Values estimated by a neural network for possibly hypothetical materials (not simulated directly).

[ML-r2SCAN+rVV10 with HSE06 band edges] 1L-α-In₂Se₃ (tetrahedral In down)/As(011̄2) interface (remark: this method failed a lab check): Ec − EF at the interface = 0.53 eV
[ML-r2SCAN+rVV10 with HSE06 band edges] 1L-PtS₂/Y(0001) interface (remark: this method failed a lab check): Ec − EF at the interface = 1.57 eV
[ML-r2SCAN+rVV10 with HSE06 band edges] 1L-HfSe₂/ZrSiS interface (remark: this method failed a lab check): Ec − EF at the interface = 0.28 eV
[ML-r2SCAN+rVV10 with HSE06 band edges] 1L-PdSe₂/Cu(100) interface (remark: this method failed a lab check): Ec − EF at the interface = 0.89 eV
[ML-r2SCAN+rVV10 with HSE06 band edges] 1L-ZrSe₂/Pt₃Sn(111) interface (remark: this method failed a lab check): Ec − EF at the interface = 0.33 eV
[ML-r2SCAN+rVV10 with HSE06 band edges] 1L-SnSe/RuO₂(110) interface (remark: this method failed a lab check): Ec − EF at the interface = 0.99 eV
[ML-r2SCAN+rVV10 with HSE06 band edges] monolayer WSSe (S side down) on Y(10-10) (remark: this method failed a lab check): Ec − EF at the interface = 0.76 eV
[ML-r2SCAN+rVV10 with HSE06 band edges] 1L-antimonene/V(110) interface (remark: this method failed a lab check): Ec − EF at the interface = 0.79 eV
[ML-r2SCAN+rVV10 with HSE06 band edges] monolayer MoSi2N4 on WSi2(110) (remark: this method failed a lab check): Ec − EF at the interface = 0.38 eV
[ML-r2SCAN+rVV10 with HSE06 band edges] 1L-GaS/Mg(0001) interface (remark: this method failed a lab check): Ec − EF at the interface = 0.44 eV
[ML-r2SCAN+rVV10 with HSE06 band edges] 1L-HfS₂/Ti(0001) interface (remark: this method failed a lab check): Ec − EF at the interface = 0.56 eV
[ML-r2SCAN+rVV10 with HSE06 band edges] 1L-SnS₂/Os(0001) interface (remark: this method failed a lab check): Ec − EF at the interface = 0.76 eV